Note: every value here is a machine-learned estimate of the named method's result; none was calculated or measured. Some random noise has been added.

Next is an overlayer of RuAl(110) on MoB(112) with a sheet density of 2.6e14 O atoms per cm² at the buried interface (remark: this method has passed no lab check, and failed one on pairs that react), where ML-r2SCAN+rVV10 puts the film-substrate work of separation (including relaxation, with the impurity remaining on the surface where it is more stable) at 3.87 J m⁻².
According to ML-r2SCAN+rVV10, the relaxed separation work (lower of the values for leaving the impurity on the film or on the substrate) for Ru(0001) in contact with Pd2Si(11-21) across an interface containing an amount of B equivalent to 0.88 ML (remark: this method has passed no lab check, and failed one on pairs that react) equals 3.3 J m⁻².
Entry for the Ag(001)-on-Sr-terminated SrHfO3(010) interface carrying C at an areal density of 3.0 nm^-2 (remark: this method failed a lab check: a work of adhesion's change between two substrates): ML-r2SCAN+rVV10 relaxed separation work = about 0.49 J m⁻².
Q: What is the ML-r2SCAN+rVV10 relaxed separation work (lower of the values for leaving the impurity on the film or on the substrate) for a film of Cu(111) on LiF(110) with 7.2e14 C atoms per square centimetre at the interface (remark: this method failed a lab check: a work of adhesion's change between two substrates)? A: about 0.5 J m⁻².
